Learned estimates of DFT results (not first-principles results)

Calculations on a tetragonal HfO$_{2}$(001)/Ga$_{2}$AsP(100) [zincblende (110)] heterostructure with ML-r²SCAN+rVV10 with HSE06 band edges yield an E$_{v}$(HfO$_{2}$) - E$_{v}$(Ga$_{2}$AsP) of -3.97 eV.

With ML-DFT (r2SCAN), we obtain for a pair of Sn_Zr and Zr_Sn antisite defects in orthorhombic O$_{8}$SnZr$_{3}$ (Immm, #71) (charge: 0) a total energy change on exchanging the positions of two nearby atoms of -0.22 eV.

With ML-r²SCAN+rVV10, we obtain for monolayer PtS2 on Pt3Sn(111) an energy per unit area to separate the interface into unrelaxed slabs of 1.21 J/m².

With ML-r²SCAN+rVV10, we obtain for Pd(111) on TiSi2(111) (C49 structure) (remark: this method failed a lab check) a W$_{sep}$ of 4.12 J/m².

Calculations on MgGeAs$_{2}$(100)/Cu(100), fit 2 with ML-r²SCAN+rVV10 (remark: this method failed a lab check) yield a W$_{sep}$ of 1.95 J/m².

With ML-r²SCAN+rVV10, we obtain for the Pt(111)/1L PdSe$_{2}$ contact an energy per unit area to separate the interface into unrelaxed slabs of 1.78 J/m².

Calculations on the hexagonal NbN(10$\bar{1}$2)/CaHI(001) interface with ML-r²SCAN+rVV10 with HSE06 band edges (remark: this method failed a lab check) yield an n-type SBH of 0.52 eV.

Calculations on orthorhombic As$_{2}$BaGe (Pna2$_{1}$, #33) with ML-r²SCAN+rVV10 yield a predicted energy band gap of 0.70 eV.

Calculations on orthorhombic Fe$_{6}$Pt$_{6}$Y(011) surface (Immm, #71) with ML-DFT (r2SCAN) yield a vacuum work function of 4.34 eV.

With ML-DD-RSH-CAM, we obtain for O vacancy in LiTaO2 (P63/mmc) (remark: further charges may be stable) an E(0/−1) - E$_{VBM}$ of 2.19 eV.

With ML-DFT (r2SCAN), we obtain for the (110) surface of CdZn(NRb2)F3 (Pmn21) an E$_{vac}$ − E$_{VBM}$ of 3.15 eV.

With ML-DFT (r2SCAN), we obtain for rhombohedral PtS$_{8}$Ti$_{3}$ (R$\bar{3}$m, #166) (temperature: 300) an isotopically pure average lattice thermal conductivity at 300 K (r2SCAN, BTE) of 9.2 W/(m K).